Approximate values from a learned model for possibly hypothetical materials (not first-principles results).

Ni3TiGe2(VO4)6 [R3, rhombohedral] | ML-r²SCAN+U | VB1–VB2 splitting in the spin channel of the VBM 0.02 eV
K3Fe2Se3O18 [P-4m2, tetragonal] | ML-r²SCAN+U | VB1–VB2 splitting in the spin channel of the VBM 0.01 eV
Ca2NiF6 [P4_2/mnm, tetragonal] | ML-r2SCAN meta-GGA | VB1–VB2 splitting in the spin channel of the VBM 0.00 eV
FeCo3Ta2(PO4)6 [R3, rhombohedral] | ML-r²SCAN+U | VB1–VB2 splitting in the spin channel of the VBM 0.03 eV
Na2Mn2O7 [C2/c, monoclinic] | ML-r²SCAN+U | VB1–VB2 splitting in the spin channel of the VBM 0.01 eV
EuPO3 [P2_1/c, monoclinic] | ML-r2SCAN meta-GGA | VB1–VB2 splitting in the spin channel of the VBM 0.00 eV
MoIn2SnO6 [R3, rhombohedral] | ML-r²SCAN+U | VB1–VB2 splitting in the spin channel of the VBM 0.04 eV
NaCuMgTiO4 [P2_1/m, monoclinic] | ML-r²SCAN+U | VB1–VB2 splitting in the spin channel of the VBM 0.03 eV